# Values estimated by a neural network

| Crystal | Symmetry | Case | Functional | Ionisation energy [eV] |
|---|---|---|---|---|
| (11$\bar{2}$0) MnFeHfN$_3$ surface | P6$_3$mc, no. 186 | - | ML-r²SCAN | 4.04 |
| (001) Li$_8$Ca$_5$BaSi$_4$N$_{12}$ surface | C2/m, no. 12 | - | ML-r²SCAN | 2.24 |
| (121) Ge$_3$N$_4$ surface | Imma, no. 74 | - | ML-r²SCAN | 5.65 |
| (110) ZnInGeAs$_3$ surface | I$\bar{4}$2d, no. 122 | - | ML-r²SCAN | 5.11 |
| (010) Gd$_6$HfSi$_8$O$_{27}$ surface | P2$_1$/c, no. 14 | - | ML-r²SCAN | 6.25 |
| (001) YSeBr surface | Pmmn, no. 59 | - | ML-r²SCAN+rVV10 | 6.74 |
| Sn16TeS31 | R3m | (11-26) surface | ML-r²SCAN+rVV10 | 5.91 |
| (10$\bar{1}$1) CaZn$_4$O$_5$ surface | P3m1, no. 156 | - | ML-r²SCAN | 4.89 |